Q: What does ML-DFT (r2SCAN) give for Eu$_{6}$O$_{5}$F$_{8}$ (P1, triclinic)?
A: The m$_{e}$* is 32 m_e.

Q: What does ML-r²SCAN+rVV10 give for Ti$_{4}$WO$_{11}$ (P2$_{1}$/m, monoclinic)?
A: The m$_{e}$* is 1.44 m_e.